# Neural-network predictions for possibly hypothetical materials

crystal, functional, remark, work of separation [J m-2]
bilayer NbOF3, ML-r²SCAN+rVV10, this method failed a lab check, 0.341
double-layer ZnI2, ML-r²SCAN+rVV10, this method failed a lab check, 0.189
double-layer GeSe3, ML-r²SCAN+rVV10, this method failed a lab check, 0.275
double-layer Nb2CuTe4, ML-r²SCAN+rVV10, this method failed a lab check, 0.414
double-layer Zr2AsSe2, ML-r²SCAN+rVV10, this method failed a lab check, 0.343
bilayer VS, ML-r²SCAN+rVV10, this method failed a lab check, 0.403
double-layer In2Te5, ML-r²SCAN+rVV10, this method failed a lab check, 0.283
double-layer HfS2, ML-r²SCAN+rVV10, this method failed a lab check, 0.273
double-layer CrTe3, ML-r²SCAN+rVV10, this method failed a lab check, 0.417
double-layer HfNBr, ML-r²SCAN+rVV10, this method failed a lab check, 0.254
bilayer LaBr2, ML-r²SCAN+rVV10, this method failed a lab check, 0.201
bilayer SnP2S6, ML-r²SCAN+rVV10, this method failed a lab check, 0.245
two-layer CrI(OH)2 (bulk space group 62), ML-r²SCAN+rVV10, this method failed a lab check, 0.529
double-layer Cr4Te3Se3, ML-r²SCAN+rVV10, this method failed a lab check, 0.368
double-layer PdSeS, ML-r²SCAN+rVV10, this method failed a lab check, 0.413
two-layer WSe2 (bulk space group 160), ML-r²SCAN+rVV10, this method failed a lab check, 0.350